amorphous Sb14Si4Se44S38 was studied in ML-r²SCAN (remark: a learned potential made the glass), where its static dielectric constant equals 10.6. The (110) surface of MnCrSi2B3Pd4 (space group P4mm) was studied in ML-PBEsol, where its surface energy equals 1.60 J/m2. Rh3Tb2Ge (space group I4mm, no. 107) was studied in ML-r²SCAN, where its plasma frequency equals 3.34 eV. The (213) surface of TcNi2As2Ru (space group I4/mmm) was studied in an ML model of the study of adsorption in HSE06+D4 (starting from r2SCAN+rVV10's structures), where its adsorption energy of O by HSE06+D4 equals 0.08 eV. Within ML-r2SCAN+rVV10, PdCrSe3 (space group Pm) is found to have an estimated band gap of 0.00 eV. The (10-13) surface of ZnCo3GdB (space group P6/mmm, no. 191) was studied in ML-r²SCAN, where its surface energy equals 1.95 J/m2. MgAg2GeS4 (space group Pc, no. 7) was studied in ML-r²SCAN, where its electronic permittivity by r2SCAN equals 5.62. Within ML-r²SCAN, Co3RbS5 (space group C2/m, no. 12) is found to have a shear modulus of 46.8 GPa. Within ML-r2SCAN+rVV10 with HSE06 band edges, triclinic HfZrO4(101) [baddeleyite (-101)]/trigonal ZrSe2(0001) is found to have a valence offset (film less substrate) of -1.46 eV. Within ML-r2SCAN and HSE06, CaSiIrO6 (space group P-31c) is found to have an electronic permittivity of 5.36. Within ML-r2SCAN+rVV10, Sr3GeSe4 (space group Pmn21) is found to have an estimated band gap of 2.24 eV. Pb5H6N3NaO7 (space group P2_1/m, no. 11) was studied in ML-r2SCAN+rVV10, where its mean electron mass equals 0.60 m_e.